Properties predicted by machine learning for known or invented materials (not simulated directly).

La5PdO4(1 1 0) (I4/m, no. 87); ML-r2SCAN+rVV10; surface formation energy: 1.0 J/m2